Within ML-DFT (r2SCAN), Ba3 Ga4 in Immm, #71 is found to have a dip reflectivity R_dip of 38.2 %.
Within ML-DFT (r2SCAN), Cu1 S8 Sc4 in P-4m2, #115 is found to have a dip reflectivity R_dip of 18.8 %.
H1 Ir2 Y4 in R-3m, #166 was studied in ML-DFT (r2SCAN), where its dip reflectivity R_dip equals 36.1 %.
Cr1 Ta1 V1 W1 in F-43m, #216 was studied in ML-DFT (r2SCAN), where its dip reflectivity R_dip equals 51.5 %.
Within ML-DFT (r2SCAN), In5 Ir2 La5 in C2/m, #12 is found to have a dip reflectivity R_dip of 47.1 %.
Within ML-DFT (r2SCAN), Sr2NiTiNb2 in P-4m2 is found to have a dip reflectivity R_dip of 46.6 %.
Within ML-DFT (r2SCAN), Ag2Sb2Ga in I4mm is found to have a dip reflectivity R_dip of 56.0 %.
Pd4 Y2 Zn5 in Fmmm, #69 was studied in ML-DFT (r2SCAN), where its dip reflectivity R_dip equals 41.2 %.
Within ML-DFT (r2SCAN), HoAgSb2 in P4/nmm is found to have a dip reflectivity R_dip of 44.5 %.
Sc3Co2Rh in P4/mmm was studied in ML-DFT (r2SCAN), where its dip reflectivity R_dip equals 42.2 %.
Within ML-DFT (r2SCAN), Ag1 Al12 Ba9 Ga14 Sc1 in P3m1, #156 is found to have a dip reflectivity R_dip of 53.6 %.
Within ML-DFT (r2SCAN), TiIr7 in Fm-3m is found to have a dip reflectivity R_dip of 65.5 %.
Within ML-DFT (r2SCAN), Ga8 Hf1 Re5 Sn1 Ti7 in P-3m1, #164 is found to have a dip reflectivity R_dip of 49.6 %.
In1 Pd4 Sc2 Zn1 in R-3m, #166 was studied in ML-DFT (r2SCAN), where its dip reflectivity R_dip equals 31.2 %.
Within ML-DFT (r2SCAN), Ba2 Fe1 Ga1 Ni2 Ru1 in C2/c, #15 is found to have a dip reflectivity R_dip of 46.1 %.
Within ML-DFT (r2SCAN), Au1 Ba1 Ga2 Mg1 in Imm2, #44 is found to have a dip reflectivity R_dip of 53.0 %.